Within ML-r2SCAN+rVV10, Fe(110) on top of Ti-terminated 312 MAX-structured Ti3SiC2(0001) (remark: this method failed a lab check) is found to have a Young's contact angle of 51 °.

SiTe2S6 in C2/m, monoclinic was studied in ML-r2SCAN+rVV10 shifted to the HSE06 gap, where its long-wavelength refractive-index anisotropy equals 0.72.

Within ML-r2SCAN+U, MnNa2Si2O6 in Pnnm, orthorhombic (at 300 K) is found to have a heat-capacity-weighted mean anharmonic linewidth relative to frequency (%) of 3.27.

Within ML-DFT (r2SCAN), CaCr2P2IrPd10 in Pmma is found to have a B/G of 2.79.

Within ML-DFT (r2SCAN), barium calcium copper fluoride (BaCa2Cu12F36) in Im-3, cubic is found to have an E of 102 GPa.

Within ML-DFT (r2SCAN), Ni6Ba6As4P in I4/mmm, tetragonal is found to have a smallest principal plasma frequency of 0.52 eV.

Within ML-DFT (r2SCAN), ScCu2 in Cmmm is found to have an optical dielectric constant (real part, 633 nm) of 2.4.

Within ML-r2SCAN+rVV10, zinc mercury tin phosphide (ZnHgSn2P4) in I-4, tetragonal is found to have a F_vib(600 K) of -145 meV/atom.

Within ML-DFT (r2SCAN), La3Ag3In in C2/m is found to have a daylight transmittance of a 10 nm film of 34.9 %.

Within ML-DFT (r2SCAN), Zr10Ag2BPd3 in Pmm2, orthorhombic is found to have a resistivity × MFP, worst axis of 39.9 ×10⁻¹⁶ Ω m².

Ga2Ge3Pt2 in P42/mbc, tetragonal was studied in ML-DFT (r2SCAN), where its width of the photon-energy range with hyperbolic dispersion equals 0.000 eV.

Within ML-DFT (r2SCAN), cobalt tin sulfide (Co4SnS8) in F-43m, cubic is found to have a predicted lowest direct bandgap including spin-orbit interaction of 0.65 eV.